Output of a DFT surrogate for materials that may not exist (not first-principles results):

When amorphous Sb45S24Te31 is calculated with ML-r²SCAN+rVV10 (remark: a learned potential made the glass), the tensile modulus is 21.0 GPa.